Compound & Symmetry & Case & Functional & Remark & Result \\
\hline
VNi on an amorphous Al$_{2}$O$_{3}$ substrate & - & - & ML-r²SCAN & a learned potential made the glass; this method failed a lab check & metal gate effective work function 4.19 eV \\
Zn$_{2}$Sn$_{2}$SbP$_{3}$(100) surface & C2, No. 5 & - & ML-r²SCAN & - & r²SCAN ΔE$_{ads}$(N) 0.51 eV \\
SrCoVO5 & Pmmm & at 300 K & ML-r²SCAN & - & lattice contribution to thermal conductivity in the isotopically pure limit 5.1 W/(m·K) \\
IrRh$_{7}$Bi$_{2}$U$_{6}$(0001) surface & P$\bar{3}$m1, No. 164 & - & ML-RPBE & - & DFT (RPBE) adsorption energy for S* -1.35 eV \\
CdSnN2 & I-42d & Mg on Sn's site & ML-HSE06 & further charges may be stable & (0/−1) defect level above the top of the valence band 0.32 eV \\
FeNiSb6Te3Se & P-1 & - & ML-r2SCAN+rVV10 & - & free-carrier plasma frequency 1.77 eV \\
film of Pb(111) on β-silicon nitride-type Si$_{3}$N$_{4}$(10$\bar{1}$0) & - & - & ML-r2SCAN+rVV10 & this method failed a lab check & ideal work of separation 1.17 J/m2 \\
amorphous gallium-germanium-selenium (8 at.% Ga, 42 at.% Ge and 50 at.% Se) & - & - & ML-r2SCAN+rVV10 & a learned potential made the glass & Young's modulus E 33.1 GPa \\
KAgCdS$_{2}$(010) surface & Cccm, No. 66 & - & ML-r2SCAN+rVV10 & - & VBM depth below vacuum 3.63 eV \\
LiSbO3 & R-3 & - & ML-r²SCAN & - & r2SCAN high-frequency relative permittivity 3.34 \\
Cu$_{4}$SiSe$_{4}$ & I$\bar{4}$2m, No. 121 & - & ML-r²SCAN & - & free-carrier plasma frequency 1.66 eV \\
HfSe$_{3}$ & P2$_{1}$/m, No. 11 & substitutional Cl impurity at the Se site (ClSe), at the chemical potential limit most favorable to the defect & ML-r2SCAN+rVV10 with HSE06 band edges & further charges may be stable & defect formation energy E^f for a mid-gap Fermi level 0.65 eV \\
Mo(111)/single-layer MoS$_{2}$ junction & - & - & ML-r2SCAN+rVV10 & - & unrelaxed separation energy per unit area 2.12 J/m2 \\
Y$_{7}$Mo$_{4}$Pd$_{3}$Au$_{3}$C$_{6}$ & Cmcm, No. 63 & - & ML-PBEsol & - & bulk resistivity at room temperature 75 micro-ohm cm \\
Zr2Ag on Si(001) & - & - & ML-r²SCAN & - & interface energy -1.03 J/m2 \\
SnBrF & Pnma, No. 62 & - & ML-r²SCAN & - & r2SCAN high-frequency relative permittivity 4.39 \\
TlTcF$_{5}$ & C2/c, No. 15 & - & ML-r²SCAN & - & hole effective mass m$_{p}$* 9.5 m0 \\
a-B$_{21.6}$Ca$_{9.2}$Si$_{9.2}$O$_{60}$ & - & - & ML-r²SCAN & a learned potential made the glass & static k value 6.05 \\
ZnO & P63mc & In on Zn's site & ML-DD-RSH-CAM & further charges may be stable & (0/−1) defect level above the top of the valence band 4.54 eV \\
film of In(101) on Pd$_{2}$Si(0001) & - & - & ML-r2SCAN+rVV10 & this method failed a lab check & ideal work of separation 2.07 J/m2 \\
Sc4InSi3C & Ibam & - & ML-r²SCAN & - & free-carrier plasma frequency 2.48 eV \\
FeRu$_{4}$ZnGa$_{2}$ & P4/mmm, No. 123 & - & ML-r²SCAN & - & free-carrier plasma frequency 4.12 eV \\
film of Ga(010) on Sc$_{2}$Si$_{2}$O$_{7}$(110) & - & - & ML-r2SCAN+rVV10 with HSE06 band edges & - & n-type Schottky barrier height 1.92 eV \\
Pnma YScO3(001) on Fd-3m Ge(100) & - & - & ML-r2SCAN+rVV10 with HSE06 band edges & - & band offset VBM(film) − VBM(substrate) -3.47 eV \\